Approximate values from a learned model for possibly hypothetical materials (not calculations).

Formula & Symmetry & Theory & G [GPa] \\
\hline
cubic Y$_{7}$Bi$_{3}$Sb$_{2}$ & Pm$\bar{3}$m & ML-r²SCAN+rVV10 & 30.4 \\